Machine-learning estimates (not simulated directly).

When Na2CdO2 in P-3m1 is calculated with ML-r2SCAN shifted to the HSE06 gap, the direct optical absorption onset E_onset at 10 μm⁻¹ is 3.70 eV. When Mg2RuO4 in I41/acd (temperature: 300 K) is calculated with ML-DFT (r2SCAN), the heat-capacity-weighted anharmonic linewidth-to-frequency ratio in percent is 1.24. When Sc8C3Se2 in C2/m is calculated with ML-DFT (r2SCAN), the ε_2^inter(3 eV) is 7.68. When RbNbOBr2Cl2 in C2 is calculated with ML-r2SCAN+rVV10 shifted to the HSE06 gap, the Abbe's number is 9.6.